formula	symmetry	functional	remark	minimum phonon thermal conductivity [W m-1 K-1]
Co1 Nb2 O9 Sr3	#164	ML-r2SCAN+U	-	1.45
Ge2 Mn1 O6 Zn1	#15	ML-DFT-r2SCAN	-	1.30
Ir3 O8 Sc1	#186	ML-DFT-r2SCAN	probably metallic, and in good metals electrons carry most of the heat	1.17
Mg1 S6 Y2 Zr1	#146	ML-DFT-r2SCAN	-	0.809
ULi3	Fm-3m	ML-DFT-r2SCAN	probably metallic, and in good metals electrons carry most of the heat	0.557
At1 Cu1 Zn1	#10	ML-DFT-r2SCAN	-	0.298
Au12 Co6 Cu6 Mg3 Pt10 Y3	#1	ML-DFT-r2SCAN	probably metallic, and in good metals electrons carry most of the heat	0.667
Ca2 Co1 Zr6	#189	ML-DFT-r2SCAN	probably metallic, and in good metals electrons carry most of the heat	0.628
Ti4Ru5Sn	P4/mmm	ML-DFT-r2SCAN	probably metallic, and in good metals electrons carry most of the heat	1.25
Al1 F5 Mn1	#164	ML-r2SCAN+U	-	1.45
Nb1 Rh2 Zr3	#123	ML-DFT-r2SCAN	probably metallic, and in good metals electrons carry most of the heat	0.731
Al31 Hf15 Ru4 Y21	#187	ML-DFT-r2SCAN	probably metallic, and in good metals electrons carry most of the heat	0.800
BaCa12Sc9Cu9	P4mm	ML-DFT-r2SCAN	probably metallic, and in good metals electrons carry most of the heat	0.531
As4 Cd1 Mg1 Si2	#82	ML-r2SCAN+rVV10	-	0.722
Co1 N1 Pt1 Y2	#123	ML-DFT-r2SCAN	probably metallic, and in good metals electrons carry most of the heat	0.88
Be4 Mg1 Ni5	#123	ML-DFT-r2SCAN	probably metallic, and in good metals electrons carry most of the heat	1.83